Nd6Sb4O12Te3 (#227), temperature: 300 K by ML-r²SCAN => v_median of heat-carrying phonons 2.16 km/s